A fitted model's guesses for known or invented materials (not calculations).

ReNb(212) slab in P4/nmm, tetragonal; ML-DFT-r2SCAN; work function 3.92 eV
RhAcRuIr5 in Amm2; ML-DFT-r2SCAN; bulk modulus 250 GPa
Li3Gd3Te2O12 in Ia-3d, cubic; ML-DFT-HSE06; formation energy -2.40 eV/atom
film of CaLu on a-SiO2; ML-DFT-r2SCAN (remark: a learned potential made the glass; this method failed a lab check); effective work function 2.99 eV
Sr6WO6F6 in R-3, rhombohedral; ML-DFT-r2SCAN; shear modulus 38.5 GPa
Sr3Si3SbF21(100) slab in Fm-3m, cubic, from the bulk band edges; ML-DFT-r2SCAN; ionization energy 8.07 eV
a-Al0.7B0.3O1.29P0.14–4H-SiC interface; ML-r²SCAN with hybrid band edges (remark: a learned potential made the glass; this method failed a lab check); electron barrier 1.75 eV
Gd2In2Bi2S2I3F in P2_1, monoclinic; ML-r²SCAN+rVV10; formation energy -1.41 eV/atom